To the reader: each result here is what a machine-learned model estimates the named functional would give, not a calculation or measurement. Some random noise has been added.

In the estimated r2SCAN description of a single Cl interstitial at the buried interface of Zr5Ge3-covered Si(001) (remark: an idealized interface), the dopant segregation energy (best interface site relative to the semiconductor interior, negative if the interface is preferred) is -4.3 eV.
Density functional theory with estimated r2SCAN puts the segregation energy for Ta at an interstitial site where Yb (fcc) meets Si(111) (remark: an idealized interface) at -1.5 eV.
For an extra Ag atom between lattice sites at an interface site in the IrGe/Ge(110) stack (remark: an idealized interface), the estimated r2SCAN bulk-to-interface transfer energy (dopant energy at the best interface site minus that in the semiconductor) is about -1.9 eV.
The value we adopt for the estimated r2SCAN energy of segregation (dopant at the optimal interface site minus dopant in the semiconductor) of one W atom in an interstitial position at the interface between amorphous Ta0.7Ga0.3O2.2 and Si(001) (remark: an idealized interface; a learned potential made the glass) is 0.07 eV.
The predicted segregation energy (energy change on moving the dopant from inside the semiconductor to its most stable interface site) for a single Sb atom replacing Ge at the interface that Ge(110) forms with Zr5Si3 (remark: an idealized interface), using estimated r2SCAN, is -1.2 eV.
Evaluating the dopant segregation energy for substitutional B at the amorphous Ta0.8Zr0.2O2.4/SiGe3(001) interface (remark: an idealized interface; a learned potential made the glass) with estimated r2SCAN gives -0.2 eV.
The estimated r2SCAN functional places the segregation energy (minimum dopant energy over interface sites minus its energy within the semiconductor) for a single B atom replacing Si at the RuO2/Si(001) interface (remark: an idealized interface) at -0.5 eV.
Estimated r2SCAN energy of segregation (dopant at the optimal interface site minus dopant in the semiconductor) for Al on a host lattice site at the buried interface of Gd3Si5-covered SiGe(001) (remark: an idealized interface): -1.0 eV.
